At the ML-DFT (r2SCAN) level, orthorhombic Zr2CuPd4 [Cmcm, no. 63] (remark: without LO-TO splitting) shows a maximum zone-center phonon frequency (no LO-TO splitting) of 221 1/cm.